Estimated by a model fitted to DFT

Compound	Space group	Case	Theory	Result
alpha-Al2O3	R-3c, rhombohedral	complex formed by silicon at the aluminum position and interstitial nickel	ML-predicted HSE06	E_b (Si_Al^-2 + Ni_i^-1 -> (Si_Al-Ni_i)^-3, positive means attraction) 1.98 eV
α-quartz GeO2	-	complex formed by beryllium at the germanium position and sulfur at the oxygen position	ML-predicted HSE06	E_b (Be_Ge^+1 + S_O^+2 -> (Be_Ge-S_O)^+3, positive means attraction) 4.5 eV
diamond (C)	-	complex formed by an oxygen substitutional and interstitial sodium	ML-estimated HSE06	E_b (O_C^-2 + Na_i^+1 -> (O_C-Na_i)^-1, positive means attraction) 5.1 eV
GaAs	-	V_As-mediated O_As diffusion, charge state 0	ML-predicted HSE06	migration barrier 2.71 eV
4H-SiC	P63mc	Na on C's site next to Y on C's site	ML-HSE06	E_b (Na_C^0 + Y_C^0 -> (Na_C-Y_C)^0, positive means attraction) 2.35 eV
Ge	-	complex formed by interstitial cobalt and interstitial fluorine	ML-predicted HSE06	E_b (Co_i^+1 + F_i^-1 -> (Co_i-F_i)^0, positive means attraction) 0.52 eV
AlN	P63mc	Mn migration by the vacancy mechanism, wurtzite, on Al's site, paired with a vacancy of Al, charge -3	ML-r²SCAN	migration barrier 2.42 eV
polar orthorhombic HfO2	-	diffusion of interstitial arsenic, charge state 0	surrogate HSE06	migration barrier 1.16 eV